Estimates, from a fitted model

For each compound: ML-estimated minimum direct gap [electron volts]; ML-estimated linear thermal expansion coefficient [10⁻⁶ K⁻¹]
GaAs0.99N0.01: 1.4 6.1
AlH7Sr2: 4.1 14.5
VBiBa2O6: 3.6 13.3
(CH3NH3)3Bi2O9: 4.6 24.9
SBiW2O8: 3.0 9.1
BiAgRb2Cl4I2: 2.9 24.7
Ru0.27Pt0.73O2: 0.8 5.0
Ge0.98Cr0.02Te: 0.34 14.8
InGa4S2: 1.4 16.7
Mg0.97Ga1.782Fe0.198O4: 4.3 7.3
Tl0.68Li0.32In5S8: 2.6 13.6
MoRe0.02S1.98: 1.8 7.7
Ge0.97Pb0.03: 0.54 6.5
GdCo1.9Cu0.1O5: 1.8 9.5
MoO0.28Se1.72 [P63/mmc]: 1.3 9.0
Ca0.5Ti0.99Zn0.01Pb0.5O3: 3.7 9.0
Ca5Pt2F18: 4.9 19.9
Ge0.92Sn0.08S: 1.5 13.4
Gd3In4Mg3NbO16: 4.9 8.8
In6CuTe10: 0.9 10.0